crystal	space group	system	theory	remark	result
LaSi2 on SiGe(001)	-	-	ML-r2SCAN with HSE06 band edges	this method failed a lab check	Schottky barrier height for electrons 0.63 eV
Na6Li2CaTiO7	P21/c, monoclinic	-	ML-r²SCAN	-	high-frequency dielectric constant ε∞ (r2SCAN) 2.83
Gd3V12SbO36	Cm, monoclinic	-	ML-HSE	-	predicted bandgap 2.97 eV
NiGaF5	P-1, triclinic	-	ML-r²SCAN	-	shear modulus 42.4 GPa
F-43m AlSb(100) on I4/mmm Ba2ZrO4(001)	-	-	ML-r2SCAN+rVV10	this method failed a lab check	work of separation (WoS) 1.23 J/m^2
InTaO4	I41md	(110) surface, from the bulk band edges	ML-HSE	-	valence band maximum below the vacuum level 8.63 eV
Ti2ZnGa	P4/mmm	(101) surface	an ML model of the study of adsorption in HSE06 (starting from r2SCAN+rVV10's structures)	-	DFT-HSE06 adsorption energy of atomic oxygen -2.41 eV
Zr4C2Bi	R-3m, rhombohedral	-	ML-r²SCAN	-	intrinsic resistivity at 300 K 31.2 μΩ cm